Estimated by a model fitted to DFT

With surrogate HSE06, we obtain for a complex of molybdenum at the gallium position and a gallium vacancy in wurtzite GaN (space group P6$_{3}$mc, no. 186) a complex binding energy (Mo$_\text{Ga}^{+1}$ + V$_\text{Ga}^{-1}$ -> (Mo$_\text{Ga}$–V$_\text{Ga}$)$^{0}$, positive if bound) of 2.66 eV.
Calculations on a complex of sulfur at the carbon position and selenium at the silicon position in 4H-CSi (space group P6$_{3}$mc, no. 186) with ML-estimated HSE06 yield a complex binding energy (neutral defects, positive if bound) of 1.56 eV.
With surrogate HSE06, we obtain for a complex of tellurium at the oxygen position and a lithium interstitial in monoclinic HfO$_{2}$ (space group P2$_{1}$/c, no. 14) a complex binding energy (Te$_\text{O}^{+6}$ + Li$_\text{i}^{+1}$ -> (Te$_\text{O}$–Li$_\text{i}$)$^{+7}$, positive if bound) of -0.93 eV.
Calculations on Ba on Zr's site next to F on O's site in monoclinic ZrO2 (space group P21/c) with ML-estimated HSE06 yield a complex binding energy (Ba$_\text{Zr}^{-2}$ + F$_\text{O}^{+1}$ -> (Ba$_\text{Zr}$–F$_\text{O}$)$^{-1}$, positive if bound) of 0.9 eV.
With surrogate HSE06, we obtain for a complex of tungsten at the aluminum position and the oxygen self-interstitial in alpha-Al$_{2}$O$_{3}$ a complex binding energy (W$_\text{Al}^{-2}$ + O$_\text{i}^{-2}$ -> (W$_\text{Al}$–O$_\text{i}$)$^{-4}$, positive if bound) of -0.19 eV.
With surrogate HSE06, we obtain for a complex of barium at the gallium position and hafnium at the gallium position in monoclinic Ga$_{2}$O$_{3}$ a complex binding energy (Ba$_\text{Ga}^{-1}$ + Hf$_\text{Ga}^{+1}$ -> (Ba$_\text{Ga}$–Hf$_\text{Ga}$)$^{0}$, positive if bound) of 0.53 eV.
Calculations on a complex of barium at the silicon position and carbon at the silicon position in beta-N$_{4}$Si$_{3}$ with surrogate HSE06 yield a complex binding energy (Ba$_\text{Si}^{0}$ + C$_\text{Si}^{0}$ -> (Ba$_\text{Si}$–C$_\text{Si}$)$^{0}$, positive if bound) of 2.15 eV.
Calculations on interstitial Cu next to interstitial Mn in diamond cubic Si (space group Fd-3m) with estimated HSE06 yield a complex binding energy (Cu$_\text{i}^{0}$ + Mn$_\text{i}^{0}$ -> (Cu$_\text{i}$–Mn$_\text{i}$)$^{0}$, positive if bound) of 0.87 eV.
Calculations on a complex of phosphorus at a substitutional site and a lithium interstitial in cubic diamond (C) with ML-HSE06 yield a complex binding energy (P$_\text{C}^{+1}$ + Li$_\text{i}^{+1}$ -> (P$_\text{C}$–Li$_\text{i}$)$^{+2}$, positive if bound) of -1.1 eV.